Estimates only: a machine-learned model predicted what each named method would give, and no value below is a calculation or measurement. Some random noise has been added.

Evaluating the Eb (neutral pair from neutral constituents, positive means attraction) for W on Ge's site next to interstitial Fe in diamond-cubic Ge (Fd-3m) with ML-HSE06 gives 2.1 eV.
Note on an iron–platinum defect pair (Fe_{Ge}–Pt_{Ge}) in α-germanium: binding energy for neutral defects (positive means attraction) with ML-HSE06 is about 0.66 eV.
Estimated trapping energy (energy released when the neutral cluster binds one more neutral interstitial) for an extra Cu atom between lattice sites added to a vacant site bordered by four In in substitutional positions in diamond-cubic Ge (Fd-3m) (ML-HSE06): about 1.23 eV.
Question: For a vacancy with three Se on neighbouring lattice sites in diamond-cubic Ge (Fd-3m) after capturing interstitial Co (remark: all defects neutral), what is the stepwise interstitial binding energy in ML-HSE06? Answer: about 1.7 eV.
With the ML-HSE06 functional, the binding energy (positive if they attract) (between neutral defects) for a nearest-neighbor Hf_Si–Ni_Si pair in zinc-blende Si0.5Ge0.5 (ordered alloy) works out to 0.7 eV.
Checked the ML-HSE06 interstitial detachment energy (cost of moving the added interstitial far from the cluster, all species neutral) for diamond-cubic Ge (#227) containing Cl at an interstitial site attached to the vacancy-centred Bi3V cluster and got 2.1 eV.
The total cluster binding energy obtained with ML-HSE06 for a dopant-vacancy complex of composition Mg2BeV in diamond-cubic germanium (remark: all defects neutral) is 3.26 eV.
The complex binding energy (neutral defects, positive if bound) that ML-HSE06 assigns to a zinc-on-germanium substitution complexed with hafnium at an interstitial site in zinc-blende Si0.5Ge0.5 (F-43m, alloy in an ordered configuration) is about 2.2 eV.
The ML-HSE06 binding energy (positive if they attract) (between neutral defects) for a S–Ti defect pair (S(i)–Ti(Ge)) in α-Ge is 1.5 eV.
Q: What is the ML-HSE06 cumulative binding energy for a complex of one vacancy and three Al and one N on adjoining lattice sites in Ge (germanium) (remark: all defects neutral)? A: 2.86 eV.
In ML-HSE06, the E<sub>bind</sub> (energy cost of separating the pair) for neutral pair from neutral constituents associated with a pair made of Fe replacing Si and an Ag interstitial in zincblende SiGe (an ordered alloy) is 1.6 eV.
Entry for a La–Ru defect pair (La_{Si}–Ru_{i}) in diamond cubic silicon: ML-HSE06 pair binding energy for neutral defects (> 0 is attractive) = 2.4 eV.
For the binding energy Eb (neutral defects, positive if bound) of a boron interstitial next to zirconium at a substitutional site in Ge, ML-HSE06 yields 1.4 eV.
